Surrogate-model predictions

crystal & theory & remark & work of separation [J/m²] \\
\hline
Mg2Sn(110) with a FePt(101) overlayer & surrogate r2SCAN+rVV10 & this method failed a lab check: work of separation & 2.48 \\
MgWO4(010) with a TiAl(101) overlayer & surrogate r2SCAN+rVV10 & this method failed a lab check: work of separation & 1.49 \\
LaH2(111) with a TiSi2(010) (Cmcm) overlayer & surrogate r2SCAN+rVV10 & - & 2.37 \\
Nb2C(100) with a PtAl(100) overlayer & surrogate r2SCAN+rVV10 & - & 3.2 \\
GaS(0001) with a Sr3V2O8(0001) overlayer & surrogate r2SCAN+rVV10 & - & 0.3 \\
film of Rh(001) on RuB2(110) & surrogate r2SCAN+rVV10 & this method has passed no lab check, and failed one on pairs that react & 4.97 \\
Rb2PtCl6(111) with a NbAs(001) overlayer & surrogate r2SCAN+rVV10 & this method failed a lab check: work of separation & 1.61 \\
CaCd2P2(0001) with a rhombohedral MoS2(0001) overlayer & surrogate r2SCAN+rVV10 & - & 0.47 \\
Fe3O4(100) with a Be(0001) overlayer & surrogate r2SCAN+rVV10 & - & 2.08 \\
R3m NiS(11-20) on F-43m AlP(110) & surrogate r2SCAN+rVV10 & this method failed a lab check: work of separation & 1.61 \\
HfTe5(010) with a NiGe(101) overlayer & surrogate r2SCAN+rVV10 & - & 0.96 \\
Ni3Ge(111) with a Ni3P(101) overlayer & surrogate r2SCAN+rVV10 & - & 3.34 \\
Mo3B2(100) with a hexagonal C(0001) overlayer & surrogate r2SCAN+rVV10 & - & 1.24 \\
CaS(100) with a CrSi2(10-10) overlayer & surrogate r2SCAN+rVV10 & - & 1.03 \\
PdS(101) with a RuO2(110) overlayer & surrogate r2SCAN+rVV10 & this method failed a lab check: work of separation & 1.44 \\
PtGe2(010) with a Zr2InN(0001) overlayer & surrogate r2SCAN+rVV10 & - & 3.63 \\
Pm-3m ScPd3(110) on P63/mmc Mg(0001) & surrogate r2SCAN+rVV10 & - & 3.24 \\
PbSe(100) with a LiAlGe(110) overlayer & surrogate r2SCAN+rVV10 & - & 0.72 \\
Hf5Ge3(0001) with a Mg(10-10) overlayer & surrogate r2SCAN+rVV10 & - & 2.14 \\
HfW2(111) with a LaRh2(111) overlayer & surrogate r2SCAN+rVV10 & - & 5.06 \\
LiF(100) with a LaPd3(100) overlayer & surrogate r2SCAN+rVV10 & this method failed a lab check: work of separation & 0.53 \\
ScPt3(111) with a PaAs(100) overlayer & surrogate r2SCAN+rVV10 & - & 3.16 \\
Ti5Al2C3(0001) with a Co2MnSn(111) overlayer & surrogate r2SCAN+rVV10 & - & 4.94 \\
Cmcm NiB(111) on Pmna PdP2O6(210) & surrogate r2SCAN+rVV10 & this method failed a lab check: work of separation & 1.36 \\